At the ML-HSE06 level, monoclinic U(C2O4)2·2H2O [C2/c] shows a high-frequency dielectric constant of 2.76. According to ML-r2SCAN+rVV10, amorphous Ge47Hf53 (remark: a learned potential made the glass) has a formation energy per atom (E_form) of -0.47 eV atom⁻¹. According to ML-r2SCAN+rVV10, a-Ga11Ge3Te86 (remark: a learned potential made the glass) has a mass density (ρ) of 5.57 g cm⁻³. At the ML-r²SCAN level, crystalline Ti3Ta in contact with Al2O3, with 2 O/nm² at the interface (remark: a learned potential made the glass) shows an unrelaxed interfacial separation energy per unit area of 3.61 J/m^2. At the ML-r2SCAN+rVV10 level, monoclinic GeInNaSe4 [C2/c] (300 K) shows an isotopically pure lattice thermal conductivity of 0.70 W/(m K). At the ML-r2SCAN+U level, trigonal HgI6InU [P-31c] shows an estimated band gap of 0.65 eV. According to ML-r²SCAN, amorphous 41.3In2O3–55.1HfO2–3.6Ta2O5 (mol%) (remark: a learned potential made the glass) has a total dielectric constant (electronic + ionic) of 17.8. At the ML-r²SCAN level, the (110) surface of Y4Fe7Ge6 [Im-3m] shows a workfunction of 3.35 eV. At the ML-r²SCAN level, amorphous Si81Al19 oxide (remark: a learned potential made the glass) shows a formation energy per atom (ΔEf) of -2.93 eV atom⁻¹. According to ML-r²SCAN, the (0001) facet of rhombohedral Al5Co2FeNi2 [R-3m] has a workfunction of 4.39 eV. At the ML-r²SCAN level, Co70P19Zr11 metallic glass (remark: a learned potential made the glass; the modulus is about 15% above a fully relaxed glass's) shows an elastic modulus (E) of 160 GPa. At the ML-r2SCAN+rVV10 with HSE06 band edges level, W vacancy in WSeS [P-3m1] (remark: further charges may be stable) shows an acceptor level (0/-) above Ev of 0.46 eV. According to ML-r²SCAN, a neutral vacant C site in rhombohedral AlCMg2 [R-3m] (μ_C at the C-rich limit) has an E_f of 0.86 eV. At the ML-r2SCAN+rVV10 with HSE06 band edges level, a vacant Cd site in trigonal CaCd2Sb2 [P-3m1] (remark: further charges may be stable) shows an acceptor level (0/-) above Ev of 0.00 eV. According to ML-r2SCAN+rVV10 with HSE06 band edges, Ag(111) (Fm-3m)/ZnSe(100) (F-43m) (remark: this method failed a lab check) has a φBn of 1.15 eV. At the ML-r²SCAN level, the (110) facet of triclinic Na4O5W [P-1] shows an ionization potential (IP) of 4.68 eV.